All values below are estimates from a machine-learned model of what the named method would give, not calculations or measurements. Some random noise has been added.

Using ML-estimated r2SCAN meta-GGA, we find that the dopant segregation energy (best interface site relative to the semiconductor interior, negative if the interface is preferred) for the a-TaYO4/silicon(100) heterointerface hosting a substitutional P atom (remark: an idealized interface; a learned potential made the glass) is -0.8 eV.
For the segregation energy per dopant atom of an extra W atom between lattice sites at the interface of germanium(100) with an overlayer of palladium monogermanide (remark: an idealized interface), ML-estimated r2SCAN meta-GGA yields about -2.26 eV.
The ML-estimated r2SCAN meta-GGA result for the segregation energy of the Ni2Ga3 (relaxed from COD 7221118)/silicon(110) heterointerface hosting the Ru_i defect (remark: an idealized interface) is about -2.04 eV.
Within the ML-estimated r2SCAN meta-GGA approximation, the interfacial segregation energy (energy at the preferred interface site, taking the semiconductor interior as zero) for substitutional S on the Si site at the interface of SiGe(100) with an overlayer of Gd3Si5 (remark: an idealized interface) takes the value -4.85 eV.
For Cu2As on silicon(100) with an interstitial Al atom at the interface (remark: an idealized interface), ML-estimated r2SCAN meta-GGA gives the dopant segregation energy as about -2.13 eV.
Going by ML-estimated r2SCAN meta-GGA, the best-site segregation energy (interface minus semiconductor interior) for one Mo atom in an interstitial position at the boundary between germanium(111) and a film of Gd5Si3 (remark: an idealized interface) should be -4.87 eV.
System: the Nb interstitial at an interface site in the rhenium/silicon(111) stack (remark: an idealized interface); functional: ML-estimated r2SCAN meta-GGA; interfacial dopant segregation energy: -1.39 eV.
The entry for substitutional Te on the Ge site at the boundary between germanium(110) and a film of ruthenium (remark: an idealized interface) records the ML-estimated r2SCAN meta-GGA segregation energy (negative when the best interface site is more stable than a site inside the semiconductor) as -2.3 eV.
The table lists the ML-estimated r2SCAN meta-GGA interfacial segregation energy (energy at the preferred interface site, taking the semiconductor interior as zero) for interstitial H at the boundary between silicon(100) and a film of a-Al0.6Nd0.4O1.5 (remark: an idealized interface; a learned potential made the glass) as -0.9 eV.
Within the ML-estimated r2SCAN meta-GGA approximation, the interface segregation energy (lowest-energy interface site minus semiconductor bulk site) for a-Zr0.7La0.3O1.85 on silicon(100) with substitutional Se at the interface (remark: an idealized interface; a learned potential made the glass) takes the value -0.9 eV.
